Machine-learning estimates, not calculations

According to ML-predicted HSE06, the Ga_La-Mn_Al complex in rhombohedral LaAlO3 (space group R-3c) (remark: shallow levels aren't counted) has a ε(+1/0) above the valence band maximum of 1.78 eV. At the ML-estimated HSE06 level, one Be atom in place of a host Hf atom directly beside N at a site normally held by O in monoclinic HfO2 (remark: shallow levels aren't counted) shows a location of ε(0/-3) above the valence band edge of 2.75 eV. At the ML-HSE06 level, Ga on Ca's site next to a vacancy of Ca in α-CaF2 (remark: shallow levels aren't counted) shows a ε(0/-1) − E_V of 1.55 eV. At the ML-HSE06 level, Pt at a C site paired with a K_i interstitial in 4H-SiC (space group P63mc) (remark: shallow levels aren't counted) shows a transition level above valence band (+3/+2) of 0.29 eV. At the ML-estimated HSE06 level, a nearest-neighbor pair of Mo in place of one Hf atom and Ga in place of one Hf atom in zircon-type HfSiO4 (remark: shallow levels aren't counted) shows a position of the +2/+1 level above the VBM of 0.05 eV. At the ML-predicted HSE06 level, F on As's site next to N on As's site in cubic BAs (remark: shallow levels aren't counted) shows a +1/0 thermodynamic level (from VBM) of 0.81 eV. At the estimated HSE06 level, substitutional Y on the Zn sublattice beside a Cu atom occupying a Zn site in wurtzite ZnO (space group P63mc) (remark: shallow levels aren't counted) shows a transition level above valence band (+1/0) of 2.23 eV. At the ML-estimated HSE06 level, In occupying one Si site immediately neighbouring the Zn_Si substitutional defect in Si-I (remark: shallow levels aren't counted) shows a thermodynamic charge transition level (0/-1) from the valence band of 0.51 eV. At the ML-predicted HSE06 level, the Ga_P-O_P complex in zinc-blende InP (space group F-43m) (remark: shallow levels aren't counted) shows a E(+1/0) − E_VBM of 0.58 eV. According to ML-predicted HSE06, a single Cl interstitial immediately neighbouring a single Be atom replacing Sc in cubic Sc2O3 (space group Ia-3) (remark: shallow levels aren't counted) has a transition level for 0/-1 relative to the VBM of 3.4 eV. At the ML-predicted HSE06 level, a chlorine interstitial paired with a Ni_i interstitial in α-Al2O3 (remark: shallow levels aren't counted) shows a thermodynamic +4/+3 level above the valence band of 0.25 eV. According to ML-estimated HSE06, Na on Ga's site next to interstitial C in zinc-blende GaSb (remark: shallow levels aren't counted) has a position of the 0/-2 level above the VBM of 0.49 eV. According to ML-HSE06, a nearest-neighbor pair of magnesium in place of one titanium atom and indium in place of one titanium atom in rutile TiO2 (space group P42/mnm) (remark: shallow levels aren't counted) has a ε(-1/-3) − E_V of 0.62 eV. According to ML-HSE06, a complex of Na substituting for Ga and a Re_Ga substitution in wurtzite GaN (space group P63mc) (remark: shallow levels aren't counted) has a (+2/+1) level measured from the valence band maximum of 0.36 eV. According to surrogate HSE06, a complex of Li on the Al sublattice and the Ni_i defect at nearest-neighbour separation in wurtzite AlN (space group P63mc) (remark: shallow levels aren't counted) has a ε(-1/-2) above the valence band maximum of 4.04 eV. At the ML-estimated HSE06 level, one Zn atom in place of a host Si atom paired with a vacancy on the Si sublattice at nearest-neighbour distance in alpha-quartz SiO2 (space group P3221) (remark: shallow levels aren't counted) shows a -2/-4 level, VBM-referenced of 5.7 eV. At the estimated HSE06 level, the 1NN complex of one P atom in place of a host O atom with the Mg monovacancy in rock-salt MgO (remark: shallow levels aren't counted) shows a +1/0 level relative to the VBM of 2.35 eV. According to ML-estimated HSE06, a vacant nitrogen site beside tin substituting for silicon in β-Si3N4 (remark: shallow levels aren't counted) has a ε(+3/+1) − E_V of 0.14 eV. According to estimated HSE06, O at a site normally held by Zr and one Y atom in place of a host Zr atom side by side in HfZrO4 (space group Pc) (an ordered alloy) (remark: shallow levels aren't counted) has a ε(-1/-2) referenced to the valence band edge of 3.26 eV. At the surrogate HSE06 level, the S_O-Sb_Sn pair in tetragonal rutile SnO2 (remark: shallow levels aren't counted) shows a location of ε(+3/+1) above the valence band edge of 0.88 eV. At the ML-predicted HSE06 level, one B atom in place of a host In atom paired with the P-on-In substitution at nearest-neighbour distance in InGaZnO4 (space group P2/m) (an ordered alloy) (remark: shallow levels aren't counted) shows a +2/0 ionization level above the VBM of 2.81 eV. At the ML-HSE06 level, a nearest-neighbor pair of interstitial O and an extra, interstitial Mn atom in cubic Y2O3 (remark: shallow levels aren't counted) shows a transition level for +2/+1 relative to the VBM of 1.86 eV. At the ML-estimated HSE06 level, the C_P-O_P pair in cubic GaP (remark: shallow levels aren't counted) shows a transition level for -1/-2 relative to the VBM of 1.77 eV. According to ML-predicted HSE06, interstitial Ni beside Te on the Ge site in germanium (remark: shallow levels aren't counted) has a ε(+2/+1) referenced to the valence band edge of 0.68 eV.